Machine-learning estimates, not calculations

With estimated HSE06, we obtain for the first-neighbour pair formed by the C_Zr substitutional defect and Sc substituting for Zr in monoclinic ZrO2 (P21/c) (remark: shallow levels aren't counted) a +3/+2 charge-state transition energy above the VBM of 0.25 eV.
With ML-estimated r2SCAN, we obtain for the -1 state of As in interstitial configuration in Ga2O3 (C2/m) (β-phase) a kinetic barrier to long-range diffusion of 0.49 eV.
Calculations on the P_Si-Cr_i complex in α-quartz SiO2 (P3221) with estimated HSE06 yield a binding energy for P_Si(+1) + Cr_i(0) → P_Si–Cr_i(+1) of 0.82 eV.
With surrogate HSE06, we obtain for the first-neighbour pair formed by one Bi atom in place of a host Si atom and the Li_i defect in silicon a binding energy (positive if they attract) (Fermi level at the conduction band's bottom) of 0.18 eV.